Estimated by a model fitted to DFT

ML-predicted HSE run on ZnGaInO4 (space group P2/m, No. 10), In-site Mn adjacent to In-site W (MnIn–WIn), ordered alloy finished: pair binding energy (EF at the VBM, > 0 is attractive) = -0.89 eV
ML-estimated HSE run on α-SnO, Sn-site Ge adjacent to Sn-site Li (GeSn–LiSn) finished: pair binding energy (EF at midgap, > 0 is attractive) = 0.04 eV